Rough figures, taken from calculations and perturbed at random.

This section concerns the GaP$_{0.375}$As$_{0.625}$/Ga$_{0.4375}$In$_{0.5625}$P interface on a (001) GaAs substrate, whose electron barrier from the first layer into the second in approximate HSE06 + SOC is about -0.22 eV.
The short answer is that the approximate r2SCAN segregation energy (from the interior of InP) for F as an interstitial at the interface of In0.5Al0.5As on InP(001) (0.72×10¹⁴ per cm²) is about -0.5 eV.
System: Cu as an interstitial at the interface of Si0.5Ge0.5 on Ge(001) (1.55×10¹⁴ per cm²) (remark: another sort of site lies lower; the alloy is an ordered stand-in); functional: approximate HSE06; partition energy (inside Si0.5Ge0.5 less inside Ge): about -0.5 eV.
For Mo interstitial migration in α-quartz germanium oxide (#152, q = +2, unpaired electrons: 2), approximate HSE06 gives the migration barrier (along [0 0 1]) as 1.22 eV.
In the approximate HSE06 description of a Sn$_{\mathrm{Ga}}$-Hf$_{\mathrm{Ga}}$ pair in monoclinic gallia, the binding energy (positive if they attract) (between neutral defects) is -0.78 eV.
For the Mo–vacancy pair moving on the Co sublattice in fluorite-type cobalt disilicide (#225), the approximate r2SCAN migration barrier (in all three dimensions) is 3.00 eV.
The approximate HSE06 result for the binding energy (positive if they attract) (Fermi level at the conduction band's bottom) of a Si$_{\mathrm{Ga}}$-B$_{\mathrm{Ga}}$ pair in wurtzite gallium(III) nitride is -0.1 eV.
Going by approximate HSE06 + SOC, the segregation energy from the bulk for P-doped a-Ti$_{0.50}$(Si,Ge)0.50/Si$_{0.5}$Ge$_{0.5}$ contact sample 15 (dopant on Si site 1, plane 2, coordination: 2 Ge + 2 Si) should be -0.99 eV.
The transition level above valence band (0/-1) that approximate PBE0 assigns to a V$_{\mathrm{Si}}$-Ge$_{\mathrm{Si}}$ pair in β-trisilicon tetranitride (remark: Ge_Si–v_Si can rearrange into a lower defect) is 1.7 eV.
Checked the approximate HSE06 transition level below conduction band (0/-2) for Nb on Hf's site next to Sn on Hf's site in monoclinic HfO2 (P21/c) and got about 1.3 eV.
For Pb(111) on HfGeO4(112) (scheelite structure) (remark: this method failed a lab check: a work of adhesion's change between two substrates), we find the approximate r2SCAN+rVV10 work of separation to be about 0.47 J/m².
